A fitted model's guesses:

compound, space group, functional, ρλ product along the best axis [×10⁻¹⁶ Ω m²]
Cr3Nb2Zn3, Immm, ML-r²SCAN, 14.3
Ni4 Pt3, No. 139, ML-r²SCAN, 5.97
Ge2 In1 Rh9, No. 123, ML-r²SCAN, 9.1
HfV6As4, P-6m2, ML-r²SCAN, 23.3
Y2NiSb, Pnma, ML-r²SCAN, 34.7
CaIrGa4, Pmma, ML-r²SCAN, 18.4
Fe1 Ge6 Ir24 Sc1, No. 123, ML-r²SCAN, 14.7
Mn5 Mo1 Nb2, No. 139, ML-r²SCAN, 11.9
Mg1 Pt3 Sb4 Y2, No. 115, ML-r²SCAN, 27.4
Al1 Ge1 In2 Y1, No. 129, ML-r²SCAN, 16.0
TaVSe4, C2/m, ML-r²SCAN+rVV10, 62.8
Au1 Ba4 Bi2, No. 166, ML-r²SCAN, 35.6
Ba1 Bi1 Si1, No. 12, ML-r²SCAN, 27.7
S8 Ta1 V1 W2, No. 25, ML-r²SCAN, 27.2
La3Ge5, P63/mmc, ML-r²SCAN, 25.9
Rh6PdPt, C2/m, ML-r²SCAN, 4.91